Output of a DFT surrogate for materials that may not exist (not simulated directly).

ML-r2SCAN meta-GGA predicts that BaHg<sub>2</sub>F<sub>6</sub> (space group P-31m, #162) has a mean κ<sub>lat</sub> at 300 K with no phonon–isotope scattering (r2SCAN phonon BTE) of 1.29 W/(m·K).
ML-r2SCAN meta-GGA predicts that BiMg<sub>2</sub>O<sub>2</sub>(VO<sub>4</sub>) (space group C2/c, #15) (at 300 K) has an isotopically pure lattice thermal conductivity of 2.74 W/(m·K).